compound; symmetry; functional; result
Fe7 Fr12 K4 Mn1 O32; P-3m1; ML-r²SCAN+U; electron effective mass in the ab plane 15 m0
La5Mo2Ga; I4/mcm; ML-r²SCAN; spontaneous magnetization 0.03 T
dilithium cyanamide; I4/mmm; ML-r²SCAN shifted to the HSE06 gap; Δn(589 nm) 0.5
zirconium nickel copper silicide (ZrNiCuSi); F-43m; ML-r²SCAN; modulus of hydrostatic compression 170 GPa
Sr3BN3; P4/mmm; ML-r²SCAN; hole-polaron mass m_pol 2.1 m0
F1 Ho1 Se1; Pnma; ML-r²SCAN; vibrational free energy F_vib at T = 50 K 33 meV per atom
Ti2Nb5Mo; I4/mmm; ML-r²SCAN; lowest Drude plasma frequency 5.1 eV
Cs4Ag2SbP; Amm2; ML-r²SCAN+rVV10; vibrational free energy F_vib at T = 50 K 13 meV per atom
Cr1 O8 P2 Y1; R3; ML-r²SCAN+U; energy separation to the next valence band of the same spin 0.02 eV
bismuth vanadium oxide (BiV2O5); P21/c; ML-r²SCAN+U+rVV10; C12 64 GPa
intermetallic Au2AgIr; Cm; ML-r²SCAN; −ε1/ε2 at 633 nm 0.4
Ba3 O18 P4 Sb2; P-1; ML-r²SCAN; Poisson coefficient 0.27